Estimates, from a fitted model

Columns: ML-estimated Young modulus [GPa]; ML-estimated Debye temperature θ_D [K]; ML-estimated thermal conductivity κ [W/(m K)]
Na₂Si₄BPd₆Rh: 133, 306, 21.3
YCo₃C₃: 239, 519, 10.2
TmSb₂: 84, 216, 12.3
Cu₂Al₀.₁Si₀.₉Se₃: 65, 257, 1.42
Fm3̄m Nb₀.₀₅Zr₀.₉₅C₀.₉₆₄: 400, 694, 28.6
Fm3̄m Tb₃BrO₇: 135, 371, 1.53
Co₅.₄₁Pb₇.₅₉: 78, 173, 7.7
Y₀.₁₅Pt₀.₈₅: 235, 280, 26.8
Fm3̄m NdZrTaTiVC₅: 342, 555, 12.0
I4K2O14Ru: 37.6, 222, 1.09
Hf₀.₉₆Zr₀.₀₄As₂O₇: 109, 396, 5.1
Br₃Cl₁₀Mn₈: 29.4, 212, 1.76
ZnCd₂.₈₉Al₀.₁₁: 65, 213, 59
Mn₃Nb₂C₃Br₂: 129, 333, 7.5
TiFe₄S₁₂: 118, 437, 4.63
Hf2.36Ni2Sn0.64: 184, 292, 12.0